Machine-learning estimates, not calculations

compound	symmetry	system	method	remark	result
sinoite (disilicon dinitride oxide)	-	Sn(Si)-Y(Si)	ML-predicted DFT-HSE06	shallow levels aren't counted	charge-state transition level (−1/−2) referenced to the VBM 5.84 eV
MgO (magnesium oxide)	-	La(Mg)-V(Mg)	surrogate DFT-HSE06	shallow levels aren't counted	charge-state transition level (0/−1) referenced to the VBM 0.81 eV
alpha-quartz silica	P3221, No. 154	B(Si)-V(Si)	estimated DFT-HSE06	shallow levels aren't counted	charge-state transition level (−4/−5) referenced to the VBM 6.28 eV
AlAs (aluminum arsenide)	-	V(Al)-Fe(i)	ML-predicted DFT-HSE06	-	binding energy (energy released on pairing) for (V(Al)–Fe(i))^{-2} from V(Al)^{-2} + Fe(i)^{0} 1.58 eV
alpha-aluminum oxide	R-3c, No. 167	Cl(i)-Cu(i)	ML-estimated DFT-HSE06	-	binding energy (energy released on pairing) for neutral defects 4.22 eV
bixbyite indium(III) oxide	-	complex of Li at an interstitial site and vanadium at an interstitial site	estimated DFT-HSE06	-	binding energy (energy released on pairing) for (Li(i)–vanadium(i))^{+3} from Li(i)^{+1} + vanadium(i)^{+2} -0.53 eV
diamond-cubic Ge	Fd-3m	vacancy of Ge next to interstitial Cu	estimated DFT-HSE06	-	binding energy (energy released on pairing) for (V(Ge)–Cu(i))^{-3} from V(Ge)^{-4} + Cu(i)^{+1} 1.71 eV
cubic boron arsenide	-	Mn(B)-V(B)	ML-DFT-HSE06	-	binding energy (energy released on pairing) for (Mn(B)–V(B))^{+1} from Mn(B)^{0} + V(B)^{0} + h⁺ 0.73 eV
4H-silicon carbide	P63mc, No. 186	Cu(C)-N(i)	surrogate DFT-HSE06	-	binding energy (energy released on pairing) for (Cu(C)–N(i))^{-2} from Cu(C)^{-2} + N(i)^{0} 1.26 eV
α-quartz germania	P3121, No. 152	Mo(i) migration, q=+4	estimated DFT-r2SCAN	-	migration barrier 1.43 eV
β-gallium(III) oxide	-	Ca(Ga)-V(O)	surrogate DFT-HSE06	-	binding energy (energy released on pairing) for (Ca(Ga)–V(O))^{+1} from Ca(Ga)^{-1} + V(O)^{+2} 1.34 eV
wurtzite GaN	P63mc	Al on Ga's site next to interstitial Co	ML-estimated DFT-HSE06	-	binding energy (energy released on pairing) for neutral defects 0 eV